## a-Al<sub>10</sub>As<sub>15</sub>Sb<sub>23</sub>Se<sub>10</sub>S<sub>42</sub> (at.%)
ML-HSE06 results
remark: a learned potential made the glass
estimated E<sub>g</sub> excluding tail states: 2.2 eV

## AgRbC<sub>2</sub> in P4/mmm, no. 123
ML-r²SCAN results
hole eff. mass: 1.2 m0

## Cu<sub>2</sub>HfSe<sub>2</sub> in P-3m1, no. 164, neutral Se vacancy, Se-rich
ML-r²SCAN results
E<sub>form</sub>: 2.8 eV

## W<sub>2</sub>Y<sub>2</sub>O<sub>9</sub> in P-1, no. 2, interstitial H atom
ML-HSE06 results
remark: further charges may be stable
acceptor level (0/−1) above E<sub>v</sub>: 4.4 eV

## Al<sub>2</sub>Au<sub>2</sub>Si(0001) in P-3m1, no. 164
ML-r²SCAN results
surface energy per unit area: 0.9 J m⁻²

## bcc Mo, dilute limit of Ti doping
ML-r²SCAN results
solution energy E<sub>sol</sub> (elemental solute reference): -1.0 eV

## Bi<sub>2</sub>Ra<sub>4</sub>Te<sub>2</sub>S<sub>5</sub>(201) in P4/mbm, no. 127, from the bulk band edges
ML-HSE06 results
ionization potential: 4.6 eV

## HfSc5SiGe2 in P63/mcm, neutral Si vacancy, Si-rich
ML-r²SCAN results
E<sub>form</sub>: 3.1 eV

## a-Ga<sub>26</sub>Al<sub>12</sub>Se<sub>56</sub>S<sub>6</sub> (at.%)
an ML model of a learned potential results
volumetric mass density: 4.1 g/cm³

## Al<sub>2</sub>Te<sub>7</sub>P<sub>6</sub>Se(112) in I-42m, no. 121
ML-r2SCAN+rVV10 results
surface energy per unit area: 0.3 J m⁻²

## Al<sub>x</sub>Ga<sub>1−x</sub>N (x = 0.75)/In<sub>x</sub>Ga<sub>1−x</sub>N (x = 0.125) heterostructure, (0001) orientation, at the in-plane lattice constant of GaN
ML-HSE06 + SOC results
remark: this method failed a lab check
valence band offset E<sub>v</sub>(Al<sub>0.75</sub>Ga<sub>0.25</sub>N) − E<sub>v</sub>(In<sub>0.125</sub>Ga<sub>0.875</sub>N): -0.6 eV

## CuAl/N-terminated diamond(001) stack
ML-r2SCAN with HSE06 band edges results
remark: this method failed a lab check
electron barrier height: 3.3 eV

## a-Y<sub>0.6</sub>Si<sub>0.4</sub>O<sub>1.7</sub>/GaAs interface
ML-r2SCAN with hybrid band edges results
remark: a learned potential made the glass; this method failed a lab check
electron injection barrier: 2.5 eV

## TiIn<sub>2</sub>NiO<sub>6</sub> in R3, no. 146
ML-HSE06 results
ε<sub>inf</sub>: 4.6

## Pt<sub>4</sub>Zr<sub>3</sub>Sb<sub>4</sub> in I-42m, no. 121
ML-r²SCAN results
static dielectric constant: 19

## a-Ta<sub>27</sub>Ti<sub>9</sub>Si<sub>14</sub>Se<sub>50</sub> (at.%)
ML-r2SCAN+rVV10 results
remark: a learned potential made the glass
Young's modulus (Y): 57 GPa

## LaAlB<sub>2</sub>Se<sub>6</sub> in R-3, no. 148
ML-HSE06 results
ε<sub>inf</sub>: 6.4

## a-ZrO<sub>2</sub>/Bi<sub>3</sub>Nb interface
ML-r²SCAN results
remark: a learned potential made the glass
rigid work of separation: 0.2 J m⁻²

## Ta<sub>4</sub>V<sub>4</sub>La<sub>3</sub>Lu<sub>5</sub>O<sub>24</sub> in P1, no. 1, neutral O vacancy, O-rich
ML-r²SCAN results
E<sub>form</sub>: 6.1 eV

## amorphous Fe<sub>77</sub>Co<sub>14</sub>B<sub>9</sub> alloy (at.%)
ML-r²SCAN results
remark: a learned potential made the glass; the modulus is about 15% above a fully relaxed glass's
Young's modulus (Y): 155 GPa

## Ag<sub>2</sub>Na<sub>3</sub>F<sub>4</sub> in P-3m1, no. 164
ML-r2SCAN, quasi-harmonic to first order results
r²SCAN orientation-averaged coefficient of linear thermal expansion at 300 K: 32 ×10⁻⁶ K⁻¹

## double-layer GeS
ML-r2SCAN+rVV10 results
remark: this method failed a lab check
work of adhesion (W<sub>ad</sub>): 0.46 J m⁻²

## a-ZrO<sub>2</sub>/Ti<sub>3</sub>Y interface, interfacial oxygen 2 nm⁻²
ML-r²SCAN results
remark: a learned potential made the glass; this method failed a lab check
effective work function of the metal on the dielectric: 3.5 eV

## MgLa<sub>2</sub>SiN<sub>4</sub>(10-12) in P3<sub>1</sub>21, no. 152
ML-r2SCAN+rVV10 results
ionization potential: 3.4 eV

## Be<sub>13</sub>Rh<sub>2</sub>Li<sub>3</sub>(20-21) in P-6m2, no. 187
ML-r²SCAN results
WF: 4.0 eV

## VZn3SbO8 in P21/c
ML-r2SCAN+rVV10 results
hole eff. mass: 4 m0

## Y-terminated YB<sub>2</sub>(0001) (aluminium diboride structure)–Pb(001) interface
ML-r2SCAN+rVV10 results
remark: this method failed a lab check
separation work: 1.8 J m⁻²

## Zr2TaZn7AsO16 in P-31c
ML-r²SCAN results
ε<sub>inf</sub>: 4.6

## TiAlTe<sub>3</sub>Cl in P-3m1, no. 164
ML-r2SCAN+D4 results
incompressibility: 22 GPa

## BaAl2O4 in P1
ML-r²SCAN results
estimated bandgap energy: 4.7 eV

## KBr(110) (rock salt structure)–Ag(111) interface
ML-r2SCAN+rVV10 with HSE06 band edges results
electron barrier height: 2.4 eV

## CeLiSb<sub>2</sub>(103) in I4/mmm, no. 139
ML-r2SCAN+rVV10 results
WF: 3.7 eV